1. NO₅PuSc₂Y [Pmc2₁]: ML-DFT-r2SCAN shear modulus 83 GPa